# Surrogate-model predictions

- Ba2Sr5 (C2/m): ML-DFT-r2SCAN 650 nm reflectance 69.2 %
- SrSiTeO6 (P312): ML-DFT-r2SCAN maximum energy harvesting figure of merit 1.56 GPa
- MgIn14Ag9Pt3 (I-4m2): ML-DFT-r2SCAN solar absorptance of an opaque sample 21.7 %
- Fe3Pt2Ge2 (C2/c): ML-DFT-r2SCAN net magnetization 1.229 Bohr magnetons per atom